All results below come from a machine-learned surrogate that estimates what the named method would give; none is a calculation or measurement. Some random noise has been added.

The ML-estimated HSE06 data give the pair stabilization energy (energy saved by combining two neutral defects into a neutral complex) for an interstitial Li atom adjacent to Bi occupying one O site in ZrO2 as 1.9 eV.
What does ML-estimated HSE06 give for the neutral-state binding energy of Li occupying one Ge site and interstitial Zr in adjacent positions in the Ge (Fd-3m) lattice? about 2.73 eV.
For the pair dissociation energy (energy needed to split the neutral pair into isolated neutral defects) for a complex of substitutional Au on the In site and interstitial Cl at nearest-neighbour separation in InP (F-43m), the ML-estimated HSE06 value is 0.8 eV.
Turning to an interface holding Si at a dose of 9.4e14 cm^-2 between CuAu(101) and tugarinovite-type WO2(100) (remark: not checked against measurements), the ML-estimated r2SCAN relaxed interfacial work of separation amounts to about 1.2 J/m².
For a single P atom replacing Te and a single vanadium atom replacing Cd in adjacent positions in the zinc-blende CdTe lattice, we find the ML-estimated HSE06 pair stabilization energy (energy saved by combining two neutral defects into a neutral complex) to be about 1.76 eV.
Modelling one In atom in place of a host Si atom at the junction of TiN and Si(111) (remark: an idealized interface) with ML-estimated r2SCAN, one finds that the solute segregation energy (energy with the dopant at its preferred interface site less that with it in the semiconductor) is -1.4 eV.
System: the first-neighbour pair formed by one Si atom in place of a host Zn atom and an empty Zn lattice site in ZnS; functional: ML-estimated HSE06; pair dissociation energy (energy needed to split the neutral pair into isolated neutral defects): 4.71 eV.
System: a pair of adjacent defects in anatase TiO2 comprising a vacant O site and Mg substituting for Ti; functional: ML-estimated HSE06; binding energy (neutral pair relative to its separate neutral parts, positive if bound): 3.92 eV.
The ML-estimated HSE06 value of the pair dissociation energy (energy needed to split the neutral pair into isolated neutral defects) for the Na_Si substitutional defect immediately neighbouring the Pd interstitial in SiGe, ordered as zinc blende (the real alloy is random) is 2.5 eV.
The value we adopt for the ML-estimated HSE06 pair binding energy of the nearest-neighbour pair of a single Fe atom replacing Si and Cr substituting for Si in SiGe (remark: all defects neutral) is 0.37 eV.
ML-estimated r2SCAN puts the segregation energy (dopant energy at the best interface site minus that inside the semiconductor) for a single Ag interstitial where Au (fcc) meets Ge(001) (remark: an idealized interface) at -2.4 eV.
In the ML-estimated r2SCAN+rVV10 description of Mo(110) deposited over N at a dose of 1.0e15 cm^-2 on thortveitite-type Y2Si2O7(110) (remark: this method failed a lab check: a work of adhesion's change between two substrates), the work of separation (relaxed, with the impurity staying on whichever surface gives the lower energy) is 1.44 J/m².
What does ML-estimated r2SCAN+rVV10 give for the relaxed work of separation (cost per unit area of detaching the film, with the impurity on the more favourable face) of the Ru(0001)-on-B-ended aluminium diboride-type VB2(0001) interface carrying 9.3e14 atoms/cm² of S (remark: this method has passed no lab check, and failed one on pairs that react)? about 0.41 J/m2.
Within ML-estimated r2SCAN, the segregation energy (minimum dopant energy over interface sites minus its energy within the semiconductor) for substitutional C at the boundary between SiGe3(001) and a film of amorphous ZrO1.71N0.19 (remark: an idealized interface; a learned potential made the glass) comes to -0.6 eV.
What does ML-estimated r2SCAN give for the bulk-to-interface transfer energy (dopant energy at the best interface site minus that in the semiconductor) of a single Na interstitial at the junction of ScPd3 (relaxed from COD 1523568) and Si(111) (remark: an idealized interface)? -2.7 eV.
ML-estimated r2SCAN predicts the energy of segregation (dopant at the optimal interface site minus dopant in the semiconductor) for the Pd interstitial located at the SiGe3(001)/amorphous Dy0.6Hf0.4O1.7 boundary (remark: an idealized interface; a learned potential made the glass) to be -1.8 eV.
